Estimates, from a fitted model

For each compound: ML-estimated bulk modulus [GPa]; ML-estimated ΔH_f [eV per atom]; ML-estimated atomic volume Ω [Å³]; ML-estimated nanoindentation hardness [GPa]
CaZn2F6 is 77 -3.2 12.74 2.50
GaS2 is 30 -0.74 22.4 2.84
Ba2Sb2O7 is 130 -2.4 14.68 8.4
Li24Si136 is 90 -0.07 18.29 8.1
CaB9O is 180 -0.74 8.64 27.7
ScRhSb is 120 -1.0 18.68 5.9
ZnSb2 is 45 -0.12 29.6 2.72
LaCd7O12 is 130 -1.3 13.62 5.1
Zn0.95Be0.05Te is 52 -0.59 27.7 1.43
S0.02Tb0.96Te0.98 (Fm-3m, no. 225) is 65 -1.8 28.7 1.71
Mg0.19Ca0.81TiGeO5 is 110 -2.9 12.07 6.2
Y(IO3)3 is 46 -1.1 15.10 3.15
Al0.97Ga0.03H3 is 39 -0.01 8.87 4.98
Li4Ga2O5 is 90 -2.3 10.02 5.3
CaGd2 is 26 -0.04 37.2 0.66
Fe6Cu2S3 is 120 -0.28 13.31 3.54